Estimated by a model fitted to DFT

P63/mmc Nd(0001) on Fm-3m CaF2(111); ML-r2SCAN+rVV10 (remark: this method failed a lab check: work of separation); work of separation W_sep 0.78 J/m^2
V3B4(001) [Immm] on a TiSi2(111) [Fddd] substrate; ML-r2SCAN+rVV10; work of separation W_sep 4.09 J/m^2
P63/mmc Sr(10-10) on Pnma NiGe(011); ML-r2SCAN+rVV10; work of separation W_sep 2.22 J/m^2
LuIr2(110) [Fd-3m] on a Ca2Ge(011) [Pnma] substrate; ML-r2SCAN+rVV10 (remark: this method failed a lab check: work of separation); work of separation W_sep 2.69 J/m^2
P63/mmc RhTe(10-10) on Pm-3m TiIr3(100); ML-r2SCAN+rVV10; work of separation W_sep 3.11 J/m^2
P63/mmc CrSb(0001) on Pmmn CuTe(001); ML-r2SCAN+rVV10; work of separation W_sep 1.39 J/m^2
Ti3InN(100) [Pm-3m] on a ZrAl3(001) [I4/mmm] substrate; ML-r2SCAN+rVV10; work of separation W_sep 3.97 J/m^2
Zr5Si3(10-10) [P63/mcm] on a MgAs4(101) [P41212] substrate; ML-r2SCAN+rVV10 (remark: this method failed a lab check: work of separation); work of separation W_sep 2.43 J/m^2
I4/mmm TiAl3(112) on P6/mmm YB2(10-11); ML-r2SCAN+rVV10; work of separation W_sep 2.56 J/m^2
MoSi2(110) [I4/mmm] on a CdAs2(100) [I4122] substrate; ML-r2SCAN+rVV10 (remark: this method failed a lab check: work of separation); work of separation W_sep 1.53 J/m^2
Fm-3m Li2Se(111) on R-3m YOF(0001); ML-r2SCAN+rVV10; work of separation W_sep 0.31 J/m^2
Pm-3m VIr3(100) on Pnma YScO3(100); ML-r2SCAN+rVV10 (remark: this method failed a lab check: work of separation); work of separation W_sep 2.47 J/m^2
WS2(0001) [P63/mmc] on a HfS2(0001) [P-3m1] substrate; ML-r2SCAN+rVV10; work of separation W_sep 0.28 J/m^2
WN(10-12) [P-6m2] on a Ta2AlC(0001) [P63/mmc] substrate; ML-r2SCAN+rVV10; work of separation W_sep 6.03 J/m^2
I4/mmm In(101) on Pm-3m HoMg(100); ML-r2SCAN+rVV10; work of separation W_sep 2.23 J/m^2
P63/mmc AuSn(10-10) on Fm-3m HoTe(100); ML-r2SCAN+rVV10; work of separation W_sep 1.28 J/m^2